Estimates for ideal, clean interfaces

trigonal Sb2Te(0001) deposited on cubic LaSe(100) | estimated r²SCAN+rVV10 | separation work 0.91 J m-2
P42/mnm MoO2(101) on P63/mmc Tm(10-10) | estimated r²SCAN+rVV10 | separation work 4.48 J m-2